Machine-learning estimates, not calculations

Q: What does ML-estimated HSE give for the P–Co complex (P_Zr–Co_i) in monoclinic ZrO2?
A: The pair binding energy (P_Zr³⁻ + Co_i⁰ -> (P_Zr–Co_i)³⁻, energy cost of separating the pair) is 1.8 eV.

Task: estimate the estimated HSE result for the C–Na complex (C_i–Na_i) in 4H-SiC.
Answer: pair binding energy (C_i⁰ + Na_i⁺ -> (C_i–Na_i)⁺, energy cost of separating the pair) 0.61 eV

Q: What does ML-predicted HSE give for the Br–C complex (Br_O–C_i) in theta-Al2O3 [C2/m, #12] (remark: shallow levels aren't counted)?
A: The (3+/4+) CTL above the VBM is 0.16 eV.

Task: estimate the surrogate HSE result for the I–Mo complex (I_O–Mo_Ga) in β-Ga2O3 [C2/m, #12].
Answer: pair binding energy (I_O²⁺ + Mo_Ga³⁺ -> (I_O–Mo_Ga)⁵⁺, energy cost of separating the pair) -1.71 eV

Q: What does ML-predicted HSE give for interstitial Cd (Cd_i) diffusion in SiO2 [P3221, #154] (α-quartz, q=+2)?
A: The migration barrier is 0.12 eV.

Task: estimate the surrogate HSE result for the Cu–Li complex (Cu_Ti–Li_Ti) in anatase TiO2 [I41/amd, #141] (remark: shallow levels aren't counted).
Answer: (0/+) CTL above the VBM 0.88 eV

Task: estimate the estimated HSE result for Be on In's site next to C on P's site in zinc-blende InP [F-43m] (remark: shallow levels aren't counted).
Answer: (-/+) CTL above the VBM 0.26 eV

Task: estimate the ML-predicted HSE result for the Mg–O complex (Mg_Hf–O_i) in monoclinic HfO2 (remark: shallow levels aren't counted).
Answer: (0/+) CTL below the CBM 4.86 eV